Surrogate-model predictions

Sr(001)/YAlO3(001) was studied in ML-estimated r²SCAN+rVV10 (remark: this method failed a lab check: a work of adhesion's change between two substrates), where its work of separation equals 0.86 J/m2. Within ML-estimated r²SCAN+rVV10, cubic NiAl(110)/fcc Pt(111) is found to have a work of separation of 4.23 J/m2. Fm-3m K2SiF6(111) on R-3m Cs2O(0001) was studied in ML-estimated r²SCAN+rVV10, where its work of separation equals 0.18 J/m2. Within ML-estimated r²SCAN+rVV10, cubic YPd3(100)/L12 ScRh3(111) is found to have a work of separation of 3.56 J/m2. Within ML-estimated r²SCAN+rVV10, β-Ta2N(11-2-1)/rhombohedral Ni3Se2(01-12) is found to have a work of separation of 2.55 J/m2. Within ML-estimated r²SCAN+rVV10, rutile IrO2(100)/rhombohedral Ba3W2O9(01-12) (remark: this method failed a lab check: work of separation) is found to have a work of separation of 0.94 J/m2. rhombohedral RhF3(01-12)/cubic Na2Se(111) was studied in ML-estimated r²SCAN+rVV10, where its work of separation equals 1.09 J/m2. Ag(001)/B-terminated MgB2(0001) was studied in ML-estimated r²SCAN+rVV10 (remark: this method has passed no lab check, and failed one on pairs that react), where its work of separation equals 2.73 J/m2.